Calculated results with some random noise added

At the approximate HSE06 level, Nb at a site normally held by Zr with an extra O atom between lattice sites as its nearest neighbour in monoclinic ZrO2 (remark: Nb_Zr–O_i(+1) is lower with its parts further apart) shows a transition level above valence band (+1/-1) of 2.15 eV.
According to approximate HSE06, a complex of a gallium atom occupying a silicon site and phosphorus replacing a carbon atom in 4H-SiC (remark: at or just beyond a band edge in HSE06) has an energy of the +1/0 transition above the valence band top of -0.52 eV.